Within ML-r2SCAN shifted to the HSE06 gap, Ra7Ca7La8Ru7WO47 (space group I-4) is found to have a photovoltaic efficiency limit of a 0.5 μm film from direct optical transitions of 12 %. rhombohedral magnesium nickel oxide MgNiO<sub>2</sub> (space group R-3m) was studied in ML-r2SCAN shifted to the HSE06 gap, where its photovoltaic efficiency limit of a 0.5 μm film from direct optical transitions equals 0 %. orthorhombic BaSiBiTe<sub>2</sub>ClO<sub>8</sub> (space group Cmc2<sub>1</sub>) was studied in ML-r2SCAN shifted to the HSE06 gap, where its photovoltaic efficiency limit of a 0.5 μm film from direct optical transitions equals 0 %. tetragonal calcium strontium zirconium sulfide CaSrZrS<sub>4</sub> (space group I4mm) was studied in ML-r2SCAN+rVV10 shifted to the HSE06 gap, where its photovoltaic efficiency limit of a 0.5 μm film from direct optical transitions equals 15 %. AgIn2NbN2O3 (space group No. 14) was studied in ML-r2SCAN shifted to the HSE06 gap, where its photovoltaic efficiency limit of a 0.5 μm film from direct optical transitions equals 12 %. tetragonal TlNiPO<sub>6</sub> (space group P4<sub>2</sub>nm) was studied in ML-r2SCAN+U shifted to the HSE06 gap, where its photovoltaic efficiency limit of a 0.5 μm film from direct optical transitions equals 20 %. Within ML-r2SCAN+rVV10 shifted to the HSE06 gap, triclinic Sr<sub>3</sub>In<sub>4</sub>B<sub>2</sub>Te<sub>6</sub>S<sub>6</sub> (space group P-1) is found to have a photovoltaic efficiency limit of a 0.5 μm film from direct optical transitions of 11 %. triclinic Si<sub>3</sub>B<sub>22</sub>C<sub>4</sub> (space group P1) was studied in ML-r2SCAN shifted to the HSE06 gap+SOC, where its photovoltaic efficiency limit of a 0.5 μm film from direct optical transitions equals 8 %. Within ML-r2SCAN+rVV10 shifted to the HSE06 gap, LiH2F4 (space group P-1) is found to have a photovoltaic efficiency limit of a 0.5 μm film from direct optical transitions of 0 %. Within ML-r2SCAN+rVV10 shifted to the HSE06 gap, monoclinic C<sub>7</sub>H<sub>5</sub>N<sub>3</sub>O (space group P2<sub>1</sub>/c) is found to have a photovoltaic efficiency limit of a 0.5 μm film from direct optical transitions of 1 %. Within ML-r2SCAN+rVV10 shifted to the HSE06 gap, monoclinic cesium calcium tin oxide Cs<sub>2</sub>CaSn<sub>2</sub>O<sub>4</sub> (space group C2/m) is found to have a photovoltaic efficiency limit of a 0.5 μm film from direct optical transitions of 12 %. Within ML-r2SCAN shifted to the HSE06 gap, TbS2 (space group P21/c) is found to have a photovoltaic efficiency limit of a 0.5 μm film from direct optical transitions of 2 %. Within ML-r2SCAN+rVV10 shifted to the HSE06 gap, Cs2RbSiBi2 (space group Ibam) is found to have a photovoltaic efficiency limit of a 0.5 μm film from direct optical transitions of 15 %. Within ML-r2SCAN shifted to the HSE06 gap, orthorhombic calcium rubidium tin fluoride CaRb<sub>2</sub>SnF<sub>8</sub> (space group Pmmm) is found to have a photovoltaic efficiency limit of a 0.5 μm film from direct optical transitions of 0 %. Within ML-r2SCAN+U shifted to the HSE06 gap, CoPaF6 (space group R-3) is found to have a photovoltaic efficiency limit of a 0.5 μm film from direct optical transitions of 0 %. Within ML-r2SCAN+rVV10 shifted to the HSE06 gap, triclinic uranium bismuth bromide UBiBr<sub>10</sub> (space group P-1) is found to have a photovoltaic efficiency limit of a 0.5 μm film from direct optical transitions of 10 %. Within ML-r2SCAN+rVV10 shifted to the HSE06 gap, trigonal BaNa<sub>2</sub>AgSnAs<sub>3</sub> (space group P-3) is found to have a photovoltaic efficiency limit of a 0.5 μm film from direct optical transitions of 18 %. VOF3 (space group P212121) was studied in ML-r2SCAN+rVV10 shifted to the HSE06 gap, where its photovoltaic efficiency limit of a 0.5 μm film from direct optical transitions equals 0 %. Within ML-r2SCAN shifted to the HSE06 gap, orthorhombic niobia (space group Ccce) is found to have a photovoltaic efficiency limit of a 0.5 μm film from direct optical transitions of 0 %. Within ML-r2SCAN shifted to the HSE06 gap, cubic barium zirconium technetium oxide Ba<sub>2</sub>ZrTcO<sub>6</sub> (space group Fm-3m) is found to have a photovoltaic efficiency limit of a 0.5 μm film from direct optical transitions of 2 %. Within ML-r2SCAN+rVV10 shifted to the HSE06 gap, monoclinic indium thallium cobalt chloride InTl<sub>2</sub>CoCl<sub>8</sub> (space group P2/m) is found to have a photovoltaic efficiency limit of a 0.5 μm film from direct optical transitions of 23 %. orthorhombic KMgZn<sub>3</sub>As<sub>2</sub>P (space group Pmm2) was studied in ML-r2SCAN shifted to the HSE06 gap, where its photovoltaic efficiency limit of a 0.5 μm film from direct optical transitions equals 20 %. Within ML-r2SCAN+rVV10 shifted to the HSE06 gap, monoclinic Au(VF<sub>6</sub>)F (space group P2<sub>1</sub>/c) is found to have a photovoltaic efficiency limit of a 0.5 μm film from direct optical transitions of 3 %. Within ML-r2SCAN shifted to the HSE06 gap, orthorhombic Ba(H<sub>2</sub>PO<sub>4</sub>)<sub>2</sub> (space group Pccn) is found to have a photovoltaic efficiency limit of a 0.5 μm film from direct optical transitions of 0 %.